YbCu4Al8 in I4/mmm, #139, (001)-oriented surface / ML-DFT (r2SCAN) / surface energy 1.37 J m-2
Ag2ZnBr4 in I-42m / ML-r2SCAN+rVV10 / effective mass of holes 1.61 mₑ
AgGa2AsTe2 in I-4m2, #119, gallium antisite on the arsenic site (Ga_As), growth conditions giving the lowest defect formation energy / ML-r2SCAN+rVV10 with HSE06 band edges (remark: further charges may be stable) / formation energy with the Fermi level at midgap 1.06 eV
Ge/In0.1875Ga0.8125As0.6875Sb0.3125 interface on a (001) GaAs substrate / ML-HSE06 + SOC (remark: this method failed a lab check) / valence band offset (Ge relative to In0.1875Ga0.8125As0.6875Sb0.3125) 0.04 eV
NbPtMoS7 in C2/m, (20-3) surface / ML-r2SCAN+D4 / work function φ 5.63 eV
La8Y2In4B15Ir9 in Ibam, #72 / ML-DFT (r2SCAN) / room-temperature resistivity 123 μΩ-cm
Pd in Fm-3m, dilute Pt solute / ML-DFT (r2SCAN) / heat of solution with respect to the pure elemental solute -0.10 eV
CaHgVO4 in Pnma, #62 / ML-DFT (r2SCAN) / ε_∞ 4.38